Machine-learning estimates, not calculations

Crystal, Theory, Remark, Work of separation [J/m²]
Pmmn Cu3Al(100) on F-43m GaSb(111)B, surrogate r²SCAN+rVV10, this method failed a lab check: work of separation, 1.37
Fddd TiGe₂(010) grown on F4̄3m NbRuSb(110), surrogate r²SCAN+rVV10, this method failed a lab check: work of separation, 2.66
P3̄1c Ti₆O(0001) grown on Pm3̄m YPd₃(111), surrogate r²SCAN+rVV10, -, 4.22
P2₁/m TaS₃(101̄) grown on R3̄m RbDyO₂(101̄4), surrogate r²SCAN+rVV10, this method failed a lab check: work of separation, 0.55